Ba2PdIn7 (space group P-4m2) by ML-r²SCAN -> interband contribution to ε_2 at 0.75 eV 34.0
TaAl12 (space group No. 204) by ML-r²SCAN -> interband contribution to ε_2 at 0.75 eV 92
YCu2Pd4 (space group I4/mmm) by ML-r²SCAN -> interband contribution to ε_2 at 0.75 eV 49.5
PtIn16Sb15 (space group I-4m2) by ML-r²SCAN -> interband contribution to ε_2 at 0.75 eV 7.4
Nb5Ta4Hf (space group P4/mmm) by ML-r²SCAN -> interband contribution to ε_2 at 0.75 eV 39.9
Mo4GeB2S (space group P-6m2) by ML-r²SCAN -> interband contribution to ε_2 at 0.75 eV 52
CaZn2NiAg2Sn2 (space group No. 139) by ML-r²SCAN -> interband contribution to ε_2 at 0.75 eV 37.3
Ba2Ag3AlAs4 (space group No. 115) by ML-r²SCAN -> interband contribution to ε_2 at 0.75 eV 9.8
LaPu4ZnCo2Se9 (space group No. 139) by ML-r²SCAN+rVV10 -> interband contribution to ε_2 at 0.75 eV 8.7
Tm6RuBi2 (space group No. 189) by ML-r²SCAN+rVV10 -> interband contribution to ε_2 at 0.75 eV 37.8
YZn2Sb2 (space group I4/mmm) by ML-r²SCAN -> interband contribution to ε_2 at 0.75 eV 21.7
Pt5Rh (space group P4mm) by ML-r²SCAN -> interband contribution to ε_2 at 0.75 eV 81
Zr10Fe9Ir3 (space group I41/acd) by ML-r²SCAN -> interband contribution to ε_2 at 0.75 eV 57
LaMg2Si (space group No. 62) by ML-r²SCAN -> interband contribution to ε_2 at 0.75 eV 33.5
SrMgAu2Si2 (space group P-3m1) by ML-r²SCAN -> interband contribution to ε_2 at 0.75 eV 19.5
Y2Ni3Ir3 (space group No. 47) by ML-r²SCAN -> interband contribution to ε_2 at 0.75 eV 59